Crystal  Symmetry  System  Method  Remark  Result
YOF(0001) covered by Fe(110)  -  -  ML-r²SCAN+rVV10 with HSE06 band edges  -  barrier height ΦBn 2.73 eV
TiSc2  P6/mmm, #191  (11-21) facet  ML-r²SCAN  -  *OH adsorption energy ΔE from r2SCAN -2.98 eV
ML WSi2N4 on an Os(10-10) electrode  -  -  ML-r²SCAN+rVV10 with HSE06 band edges  this method failed a lab check  barrier height ΦBn 1.12 eV
Ba2CaTi6O15  P4mm  -  ML-r²SCAN  -  heat of formation -3.39 eV/atom
Mg2Pd5P  Cmmm  -  ML-r²SCAN  -  predicted VBM–CBM gap 0.00 eV
Sn2WO  P63mc, #186  (0001) facet  ML-r²SCAN  -  electron work function 4.34 eV
Nb3Sn/ZnO(000-1)  -  -  ML-r²SCAN  -  γ_int -1.49 J m⁻²
Rb3NdSb2O6  P-3m1, #164  -  ML-r²SCAN  -  r2SCAN electronic dielectric constant 3.39